Neural-network predictions (not first-principles results)

1. amorphous SiO2/HfO2 gate stack with 75% Li–25% U oxide dipole layer: ML-DFT-r2SCAN (remark: a learned potential made the glass; this method failed a lab check; the HfO2 is largely crystalline) ΔVT -0.778 V
2. amorphous SiO2/HfO2 with an oxide layer of 75% Li and 25% Mg: ML-DFT-r2SCAN (remark: a learned potential made the glass; this method failed a lab check; the HfO2 is largely crystalline) ΔVT -0.750 V
3. amorphous SiO2/HfO2 gate stack with 50% Rb–50% Zr oxide dipole layer: ML-DFT-r2SCAN (remark: a learned potential made the glass; this method failed a lab check; the HfO2 is largely crystalline) ΔVT -1.154 V
4. amorphous SiO2/HfO2 with an oxide layer of 75% Ag and 25% Hg: ML-DFT-r2SCAN (remark: a learned potential made the glass; this method failed a lab check; the HfO2 is largely crystalline) ΔVT -0.882 V
5. amorphous SiO2/HfO2 gate stack with 75% Na–25% Al oxide dipole layer: ML-DFT-r2SCAN (remark: a learned potential made the glass; this method failed a lab check; the HfO2 is largely crystalline) ΔVT -1.206 V
6. amorphous SiO2/HfO2 with an oxide layer of 75% Ta and 25% Nb: ML-DFT-r2SCAN (remark: a learned potential made the glass; this method failed a lab check; the HfO2 is largely crystalline) ΔVT -0.207 V
7. amorphous SiO2/HfO2 with an oxide layer of 50% Bi and 50% Rb: ML-DFT-r2SCAN (remark: a learned potential made the glass; this method failed a lab check; the HfO2 is largely crystalline) ΔVT -1.466 V
8. amorphous SiO2/HfO2 gate stack with 75% La–25% V oxide dipole layer: ML-DFT-r2SCAN (remark: a learned potential made the glass; this method failed a lab check; the HfO2 is largely crystalline) ΔVT -0.502 V
9. amorphous SiO2/HfO2 with an oxide layer of 50% Sc and 50% Tc: ML-DFT-r2SCAN (remark: a learned potential made the glass; this method failed a lab check; the HfO2 is largely crystalline) ΔVT -0.217 V
10. amorphous SiO2/HfO2 gate stack with 75% Sn–25% Nb oxide dipole layer: ML-DFT-r2SCAN (remark: a learned potential made the glass; this method failed a lab check; the HfO2 is largely crystalline) ΔVT -0.092 V
11. amorphous SiO2/HfO2 gate stack with 75% Tb–25% Ce oxide dipole layer: ML-DFT-r2SCAN (remark: a learned potential made the glass; this method failed a lab check; the HfO2 is largely crystalline) ΔVT -0.453 V
12. amorphous SiO2/HfO2 gate stack with 50% Sr–50% V oxide dipole layer: ML-DFT-r2SCAN (remark: a learned potential made the glass; this method failed a lab check; the HfO2 is largely crystalline) ΔVT -0.622 V
13. amorphous SiO2/HfO2 gate stack with 75% V–25% Gd oxide dipole layer: ML-DFT-r2SCAN (remark: a learned potential made the glass; this method failed a lab check; the HfO2 is largely crystalline) ΔVT -0.240 V
14. amorphous SiO2/HfO2 gate stack with 50% Ge–50% Ga oxide dipole layer: ML-DFT-r2SCAN (remark: a learned potential made the glass; this method failed a lab check; the HfO2 is largely crystalline) ΔVT 0.061 V
15. amorphous SiO2/HfO2 gate stack with 75% Yb–25% Pr oxide dipole layer: ML-DFT-r2SCAN (remark: a learned potential made the glass; this method failed a lab check; the HfO2 is largely crystalline) ΔVT -0.359 V
16. amorphous SiO2/HfO2 gate stack with 50% Dy–50% V oxide dipole layer: ML-DFT-r2SCAN (remark: a learned potential made the glass; this method failed a lab check; the HfO2 is largely crystalline) ΔVT -0.222 V
17. amorphous SiO2/HfO2 gate stack with 75% V–25% Nb oxide dipole layer: ML-DFT-r2SCAN (remark: a learned potential made the glass; this method failed a lab check; the HfO2 is largely crystalline) ΔVT -0.245 V
18. amorphous SiO2/HfO2 gate stack with 75% Gd–25% Nd oxide dipole layer: ML-DFT-r2SCAN (remark: a learned potential made the glass; this method failed a lab check; the HfO2 is largely crystalline) ΔVT -0.485 V
19. amorphous SiO2/HfO2 gate stack with 50% Eu–50% Sr oxide dipole layer: ML-DFT-r2SCAN (remark: a learned potential made the glass; this method failed a lab check; the HfO2 is largely crystalline) ΔVT -0.844 V
20. amorphous SiO2/HfO2 gate stack with 75% Be–25% Lu oxide dipole layer: ML-DFT-r2SCAN (remark: a learned potential made the glass; this method failed a lab check; the HfO2 is largely crystalline) ΔVT -0.034 V
21. amorphous SiO2/HfO2 with an oxide layer of Tm, at 10.9×10¹⁴ cations/cm²: ML-DFT-r2SCAN (remark: a learned potential made the glass; this method failed a lab check; the HfO2 is largely crystalline) ΔVT -0.244 V
22. amorphous SiO2/HfO2 gate stack with 75% Gd–25% Ba oxide dipole layer: ML-DFT-r2SCAN (remark: a learned potential made the glass; this method failed a lab check; the HfO2 is largely crystalline) ΔVT -0.748 V
23. amorphous SiO2/HfO2 gate stack with 75% Ca–25% Ga oxide dipole layer: ML-DFT-r2SCAN (remark: a learned potential made the glass; this method failed a lab check; the HfO2 is largely crystalline) ΔVT -0.661 V